formula & space group & functional & single-crystal elastic constant C66 [GPa] \\
\hline
TiSiVO6 & P42nm & ML-r²SCAN+U & 242.5 \\